Properties predicted by machine learning for possibly hypothetical materials (not simulated directly)

melt-quenched amorphous Ge39Sb25Sn10Te26; ML-r²SCAN+rVV10 (remark: a learned potential made the glass); mean coordination: 3.3
trigonal Zr8Ge2Mn3Ir3 (P-3m1); ML-DFT (r2SCAN); cohesive energy: 5.88 eV/atom
trigonal hafnium palladium nitride HfPdN2 (P-3m1); ML-DFT (r2SCAN); volume: 12.3 Å³ per atom
orthorhombic Y12ZnSiPt4 (Immm); ML-DFT (r2SCAN); unscreened plasma energy of free electrons: 1.61 eV
trigonal BGeP (P3m1); ML-DFT (r2SCAN); longitudinal sound speed: 8.14 km/s
tetragonal magnesium zinc tin arsenide MgZnSn2As4 (I-4), H in an interstitial position (H(i)); ML-hybrid DFT (HSE06) (remark: further charges may be stable); transition level below conduction band (+1/0): 0.02 eV
orthorhombic barium scandium aluminum selenide Ba4Sc2Al2Se11 (Pnnm); ML-r²SCAN with spin–orbit coupling; r2SCAN gap with the coupling: 1.24 eV
hexagonal barium carbide BaC8 (P6/mmm); ML-DFT (r2SCAN); resistivity times mean free path along worst axis: 81 ×10⁻¹⁶ Ω m²
tetragonal Li2As2H3O8 (P422); ML-r²SCAN and r²SCAN+rVV10; electronic polarisability: 14.6 Å³ per formula unit
Nb4Ga3Co6Ir2 (P4/mmm); ML-DFT (r2SCAN); lowest plasmon: 18.0 eV
monoclinic bismuth scandium aluminum sulfide BiScAl2S6 (C2/c); ML-r²SCAN+rVV10; vibrational free energy (50 K): 43.4 meV/atom
tetragonal intermetallic Zr2Cu2In (P42/mnm); ML-DFT (r2SCAN); mean interband ε2 from 800 to 2500 nm: 37.6